Rough figures, taken from calculations and perturbed at random

approximate r²SCAN predicts that cobalt hopping between interstitial positions in O3Sc2 (Ia-3) (bixbyite, 3+ charge state) (remark: r2SCAN's barrier changed by -0.30 eV from the smaller supercell to the larger, so it may not be converged in the cell's size; At the highest saddle the closed shell isn't the lowest electronic state; If the spin changes on the way, to 2 unpaired electrons, the barrier in r2SCAN in the smaller cell could be as low as 2.16 eV; If the spin changes on the way, to 4 unpaired electrons, the barrier in r2SCAN could be as low as 2.07 eV; If the spin changes on the way, to 4 unpaired electrons, the barrier in HSE06 could be as low as 1.94 eV) has a migration barrier (in all three dimensions) of 3.01 eV.
approximate HSE06 predicts that a vacancy of F next to a vacancy of F in CaF2 (Fm-3m) has a transition level below conduction band (+1/0) of 2.02 eV.
approximate HSE06 predicts that a La_Zr-H_i pair in HfO4Zr (Pc) (ordered alloy structure) has a binding energy (positive if they attract) (La_Zr(-1) + H_i(-1) → La_Zr–H_i(-2)) of 0.26 eV.
approximate HSE06 gives a Cd_Ga-Mg_Ga pair in wurtzite GaN (P63mc) a transition level above valence band (-1/-2) of 0.92 eV.
approximate HSE06 gives an O_P-Si_In pair in ZB InP a transition level above valence band (+2/0) of 1.11 eV.
approximate HSE06 predicts that a Se_Si-v_Si pair in diamond cubic Si (Fd-3m) has a binding energy (positive if they attract) (Se_Si(+1) + v_Si(-1) → Se_Si–v_Si(0)) of 2.69 eV.
approximate HSE06 gives O on S's site next to a vacancy of W in 2H-WS2 (P63/mmc) (remark: O_S–v_W(-3) may not be converged) a transition level above valence band (-2/-3) of 1.09 eV.
approximate r²SCAN predicts that Ru migration by the interstitial mechanism in BN (F-43m) (zinc-blende, charge +1, unpaired electrons: 1) has a migration barrier (in all three dimensions) of 2.52 eV.
approximate r²SCAN predicts that vacancy-mediated scandium diffusion on the hafnium sublattice in HfO2 (P21/c) (monoclinic, 5- charge state) (remark: The guest and the vacancy have formal charges of one sign, so they may repel, and be kept together only by the definition) has a migration barrier (along [0 0 1]) of 2.64 eV.
approximate r²SCAN gives hafnium hopping between interstitial positions in O2Zr (P21/c) (monoclinic, 4+ charge state) a migration barrier (along [1 0 0]) of 2.05 eV.
approximate HSE06 gives a Cl_O-v_O pair in alpha-Al2O3 (R-3c) a transition level above valence band (+2/+1) of 3.94 eV.
approximate r²SCAN gives vanadium hopping between interstitial positions in LiO3Ta (R3c) (rhombohedral, 2+ charge state, unpaired electrons: 3) a migration barrier (in all three dimensions) of 2.67 eV.
approximate HSE06 gives Cu on Zn's site next to Si on Zn's site in wurtzite ZnO (P63mc) a binding energy (positive if they attract) (Cu_Zn(0) + Si_Zn(+2) → Cu_Zn–Si_Zn(+2)) of 0.26 eV.
approximate HSE06 gives a N_C-P_C pair in diamond (C) a binding energy (positive if they attract) (N_C(-1) + P_C(+1) → N_C–P_C(0)) of 2.55 eV.
approximate HSE06 gives O on N's site next to a vacancy of Si in Si2N2O (Cmc21) (remark: O_N–v_Si can rearrange into a lower defect; the host may rearrange around v_Si(-2); v_Si can rearrange into a lower defect) a binding energy (positive if they attract) (O_N(+1) + v_Si(-2) → O_N–v_Si(-1)) of 3.03 eV.
approximate HSE06 predicts that an O_N-H_i pair in β-N4Si3 (P63/m) (remark: the host may rearrange around O_N–H_i(-4); some electrons of O_N–H_i(-4) may be the host's own; O_N–H_i(-4) may not be converged; the host may rearrange around O_N(-3); some electrons of O_N(-3) may be the host's own) has a binding energy (positive if they attract) (O_N(-3) + H_i(-1) → O_N–H_i(-4)) of -0.74 eV.
approximate HSE06 gives Zn on Ga's site next to interstitial H in beta-Ga2O3 (C2/m) a binding energy (positive if they attract) (Zn_Ga(-1) + H_i(+1) → Zn_Ga–H_i(0)) of 0.82 eV.
approximate HSE06 predicts that a Ga_Sn-N_O pair in alpha-OSn (P4/nmm) has a binding energy (positive if they attract) (between neutral defects) of 0.49 eV.
approximate HSE06 gives Ge on La's site next to Ge on La's site in hexagonal La2O3 (P-3m1) (remark: the host may rearrange around Ge_La–Ge_La(+3)) a binding energy (positive if they attract) (Fermi level at the host's own trapped hole's level) of 0.59 eV.
approximate HSE06 predicts that an As_Ge-S_Ge pair in diamond-cubic Ge (Fd-3m) has a binding energy (positive if they attract) (Fermi level at the conduction band's bottom) of 1.35 eV.
approximate HSE06 predicts that beryllium hopping between interstitial positions in SZn (F-43m) (zinc-blende, 2+ charge state) has a migration barrier (in all three dimensions) of 0.84 eV.
approximate HSE06 gives a Mg_Al-v_O pair in rhombohedral perovskite AlLaO3 a binding energy (positive if they attract) (Mg_Al(-1) + v_O(0) → Mg_Al–v_O(-1)) of 0.29 eV.
approximate HSE06 gives F on O's site next to interstitial H in HfSiO4 (I41/amd) a binding energy (positive if they attract) (Fermi level at the valence band's top) of -0.27 eV.
approximate HSE06 predicts that a v_P-H_i pair in zinc blende GaP (remark: v_P–H_i can rearrange into a lower defect; v_P can rearrange into a lower defect) has a binding energy (positive if they attract) (v_P(0) + H_i(-1) → v_P–H_i(-1)) of 1.88 eV.
approximate HSE06 predicts that a C_Si-N_i pair in 4H-CSi (P63mc) (remark: C_Si–N_i(0) can rearrange into a lower defect; C_Si–N_i can rearrange into a lower defect; N_i can rearrange into a lower defect) has a binding energy (positive if they attract) (between neutral defects) of 1.94 eV.
approximate HSE06 predicts that Mg on Ti's site next to N on O's site in anatase TiO2 (I41/amd) (remark: Mg_Ti–N_O(+5) has rearranged away from the named sites; Mg_Ti–N_O(+5) may not be converged) has a binding energy (positive if they attract) (Fermi level at mid-gap) of 1.72 eV.
approximate HSE06 predicts that C on S's site next to F on S's site in 2H-MoS2 (P63/mmc) (remark: at or just beyond a band edge in HSE06) has a transition level above valence band (+1/0) of 0.28 eV.
approximate r²SCAN gives Co migration by the interstitial mechanism in AlN (P63mc) (wurtzite, charge 0, unpaired electrons: 1) (remark: The lowest form's or the saddle's largest moves, in the smaller cell and then in HSE06, add up to over 0.8 Å, so HSE06's value is less sure) a migration barrier (within the (0 0 1) plane) of 0.65 eV.
approximate HSE06 predicts that an Al_Zn-N_Se pair in zinc blende SeZn has a binding energy (positive if they attract) (Fermi level at mid-gap) of 1.13 eV.
approximate HSE06 gives an As_Si-Ga_Si pair in zinc blende GeSi (ordered alloy structure) (remark: As_Si–Ga_Si(0) can rearrange into a lower defect) a binding energy (positive if they attract) (between neutral defects) of 1.16 eV.
approximate HSE06 predicts that Na on Mg's site next to interstitial H in MgO (Fm-3m) has a transition level above valence band (0/-2) of 5.32 eV.
approximate HSE06 gives a N_O-Si_In pair in c-In2O3 a binding energy (positive if they attract) (Fermi level at the conduction band's bottom) of 0.96 eV.